Learned estimates of DFT results for possibly hypothetical materials.

crystal; symmetry; system; functional; remark; result
Nd2ZrRuO6; P21/c; (111) surface; ML-r2SCAN meta-GGA; 4f levels left out; ionization potential (IP) 4.15 eV
Pt16B3; C2/c; (20-1) surface; ML-r2SCAN meta-GGA; -; surface energy γ 1.62 J/m^2
Mg(C₂H₅O₂Ta)(TaO₃); No. 9; -; ML-r2SCAN meta-GGA; without LO-TO splitting; maximum zone-center phonon frequency (no LO-TO splitting) 3339 cm^-1
InAl₂As₃; No. 9; C at the As position (C_As); ML-r²SCAN+rVV10 with HSE06 band edges; further charges may be stable; acceptor ionization energy (0/-1) 0.04 eV
Lu₂ReC₂(110) surface; No. 62; -; ML-r2SCAN meta-GGA; -; surface energy γ 1.87 J/m^2
LaCuO₂; No. 14; -; ML-r2SCAN meta-GGA; -; effective mass of electrons 0.77 m_e
Ho₃Ti₃Cu₃S₁₄; No. 166; -; ML-r2SCAN meta-GGA; -; ΔHf -1.39 eV/atom
neodymium disulfide; No. 129; -; ML-r2SCAN meta-GGA; -; ΔHf -2.00 eV/atom
BiLa on a zirconia substrate, with 4.5 O/nm² at the interface; -; -; ML-r2SCAN meta-GGA; "a learned potential made the glass; this method failed a lab check"; effective work function 3.77 eV
Nb₂Te₅(001) surface; No. 11; -; ML-r²SCAN+rVV10; -; surface energy γ 0.22 J/m^2
stack with a mixed oxide of cerium (75%) and niobium (25%) between amorphous SiO₂ and amorphous HfO₂; -; -; ML-r2SCAN meta-GGA; "a learned potential made the glass; this method failed a lab check; the HfO2 is largely crystalline"; Vt shift -0.467 V
BaSrMgP2; Cmc21; -; ML-G0W0 with spin-orbit coupling; -; estimated energy gap 1.88 eV
non-crystalline Co₇₇Ta₂₃; -; -; ML-r2SCAN meta-GGA; "a learned potential made the glass; the modulus is about 15% above a fully relaxed glass's"; Young's modulus E 171 GPa
HfGe₇Si₁₆S₄₈; No. 5; Mg at the Si position (Mg_Si); ML-r²SCAN with HSE06 band edges; further charges may be stable; trap level Et − Ev (+1/0) 0.67 eV
Sc₂PtN; No. 63; neutral Pt vacancy (V_Pt), Pt-rich; ML-r2SCAN meta-GGA; -; defect formation enthalpy ΔHf 1.93 eV
RaPo(PO₄)₂; No. 15; -; ML-r2SCAN meta-GGA; -; hole effective mass mh* 3.7 m_e